README: all listed values are machine-learned estimates of what the stated method would give and should not be cited as calculations or measurements. Some random noise has been added.

Checked the estimated HSE06 total complex binding energy (summed formation energies of the neutral constituents minus that of the neutral cluster) for the C2Al2V complex in Si and got 3.0 eV.
If you need the total complex binding energy (summed formation energies of the neutral constituents minus that of the neutral cluster) for a single ZnSn2V defect in silicon, estimated HSE06 gives 3.7 eV.
At the estimated HSE06 level, the defect-pair binding energy (all species neutral, positive for attraction) for a complex of a single Cr interstitial and Na on the Si sublattice at nearest-neighbour separation in SiGe, ordered as zinc blende (the real alloy is random) is 2.4 eV.
For the trap binding energy (last interstitial only, all species neutral, positive if trapped) of an interstitial Mo atom added to a cluster of one B substituted next to a vacancy in Ge, estimated HSE06 yields 4.34 eV.
The neutral-pair binding energy for Mg substituting for Si with the C-on-Si substitution as its nearest neighbour in SiGe (F-43m), according to estimated HSE06, is 0.4 eV.
With estimated HSE06, the sequential binding energy (energy with which the preformed neutral cluster holds one further neutral interstitial) for the N_i defect held at the dopant-decorated vacancy SV in silicon is 4.3 eV.
Based on estimated HSE06, the binding energy (separated minus paired, all defects neutral) for a substitutional Mo atom with one Sb atom in place of a host Si atom as its nearest neighbour in silicon is estimated at 1.4 eV.
When the Zr_i defect trapped by a cluster of three Ga substituted next to a vacancy in Ge (Fd-3m) is treated with estimated HSE06, the interstitial trapping energy (energy before capture minus energy after, neutral charge states throughout) is 2.4 eV.
At the estimated HSE06 level, the binding energy (cost of moving the two defects far apart, all species neutral) for a complex of Au at a site normally held by Ge and one N atom in an interstitial position at nearest-neighbour separation in Ge (Fd-3m) is about 0.6 eV.
This section concerns a single Zn interstitial held at a monovacancy with four Mg substituted in its first shell in Si, whose interstitial detachment energy (cost of moving the added interstitial far from the cluster, all species neutral) in estimated HSE06 is about 3.23 eV.
For a system consisting of the Cr interstitial attached to a vacancy whose nearest neighbours include four Ge in silicon (remark: all defects neutral), the estimated HSE06 stepwise interstitial binding energy is 2.8 eV.
Here the overall cluster binding energy (all species neutral, positive when more stable than the fully separated parts) for the ZnC3V cluster in Ge (Fd-3m) is given by estimated HSE06 as 1.43 eV.
Result for the 1NN complex of Cr at an interstitial site with an extra Al atom between lattice sites in silicon, estimated HSE06 level, association energy (energy released on pairing, with all species neutral): 0.9 eV.
Checked the estimated HSE06 pair dissociation energy (energy needed to split the neutral pair into isolated neutral defects) for interstitial Cu captured by a vacancy left by a missing Si atom in SiGe and got 3.20 eV.
The estimated HSE06 value of the capture energy (drop in energy on adding one neutral interstitial to the neutral cluster) for an interstitial Mn atom trapped by the vacancy-centred N4V cluster in silicon is about 0.3 eV.
For a system consisting of a pair of adjacent defects in SiGe (F-43m) comprising one N atom in place of a host Ge atom and Pt on the Si sublattice, the estimated HSE06 pair stabilization energy (energy saved by combining two neutral defects into a neutral complex) is 1.89 eV.
